Mg2HfO4 [P4122], Hf vacancy; ML-HSE (remark: further charges may be stable); transition level above valence band (+1/0): 1.32 eV
(100)-oriented Si16 Ta7 W1 surface [#16]; ML-RPBE; adsorption energy of H by RPBE: -0.26 eV
Ac1 At1 O1 [#129], actinium–astatine anti-site defect pair, charge: 0; ML-r²SCAN; energy to exchange two nearby atoms: 9.11 eV
MgF₂(110) (P4₂/mnm) covered by YNiBi(110) (F4̄3m); ML-r2SCAN+rVV10 with HSE06 band edges; valence offset (film less substrate): 7.04 eV
film of a-B₂Sn₂O₇ on 4H-SiC; ML-r2SCAN with hybrid band edges (remark: a learned potential made the glass; this method failed a lab check); electron barrier: -0.72 eV
amorphous Ti₂₃C₃₆H₄₁ (ρ = 2.213 g/cm³); ML-r²SCAN (remark: a learned potential made the glass); static dielectric constant: 14.0
amorphous (Y₂O₃)₀.₅₆(B₂O₃)₀.₄₄; ML-r2SCAN+rVV10 (remark: a learned potential made the glass); Young's modulus: 96 GPa
MoSn15C16 [Cm], (102) surface; ML-r²SCAN; surface energy: 1.15 J/m²
SrZr₀.₂₅Sn₀.₇₅O₃/Ba₀.₅Sr₀.₅ZrO₃, coherently strained to (001)-oriented PrScO₃; an ML model of a dielectric-dependent hybrid + spin-orbit coupling (remark: this method failed a lab check); electron barrier from the first layer into the second: 0.27 eV
As1 Ba29 Mo1 O37 Ta1 [#65]; ML-r²SCAN; electronic permittivity: 3.97
Pd6 Si1 Sn1 [#123]; ML-r²SCAN; shear modulus: 61 GPa
Ag1 K5 O2 S1 [#123]; ML-r2SCAN+rVV10; mean electron mass: 1.17 electron masses
Ru [#194], dilute Pd impurity; ML-r²SCAN; heat of solution from its element: 0.72 eV
(112̄0)-oriented hexagonal LiAl₂(OH)₆Br surface, from the bulk band edges; ML-HSE; ionization potential: 7.61 eV
Ba1 Ga4 O12 Sb2 [#87], missing oxygen atom (VO); ML-r2SCAN with HSE06 band edges (remark: further charges may be stable); transition level above valence band (0/-1): 4.22 eV
(021)-oriented Ag4 F7 Sc1 surface [#12], from the bulk band edges; ML-r²SCAN; ionization potential: 6.36 eV